At the ML-HSE06 level, the (101) surface of PmCuOSe (P4/nmm) (from the bulk band edges) (remark: 4f levels left out) shows an ionization potential (IP) of 4.47 eV. At the ML-r2SCAN+rVV10 with HSE06 band edges level, I41md TaAs(001) on R-3m NaInS2(10-14) (remark: this method failed a lab check) shows a Φ_Bn of 0.24 eV. According to an ML model of a learned potential, non-crystalline Ga9Ge12As39Se40 (at.%) has a mass density of 4.48 g cm⁻³. According to ML-r2SCAN+D3, non-crystalline Sb42Se9S49 (at.%) (remark: a learned potential made the glass) has a per-atom formation energy of -0.19 eV per atom. According to ML-r²SCAN, Br2O5 (#15) (for T = 300 K) has an isotopically pure lattice thermal conductivity of 1.51 W/(m K). At the ML-HSE06 level, AgBSe2O8 (P-1) shows a high-frequency dielectric constant ε_∞ of 2.93. At the ML-r2SCAN with HSE06 band edges level, the YAu/4H-SiC(000-1) interface (remark: this method failed a lab check) shows a Φ_Bn of 1.79 eV. At the ML-r2SCAN+rVV10 level, Cs2KGa2CoSe6O24 (P-1) shows an electron effective mass of 21.6 m_e.